Q: What does ML-r2SCAN with HSE06 band edges give for CaAu5 on InAlP2(001) (remark: this method failed a lab check)?
A: The electron barrier height is 1.03 eV.

Task: estimate the ML-r2SCAN with HSE06 band edges result for GdB2 on 3C-SiC(001) (remark: this method failed a lab check; 4f levels left out).
Answer: electron barrier height 0.50 eV

Q: What does ML-r2SCAN with HSE06 band edges give for YC$_2$ on top of GaSb(100) (remark: this method failed a lab check)?
A: The electron barrier height is 0.18 eV.

Q: What does ML-r2SCAN with HSE06 band edges give for BaSi$_6$ on top of Si(111), with La segregated at the interface (remark: this method failed a lab check)?
A: The electron barrier height is 0.40 eV.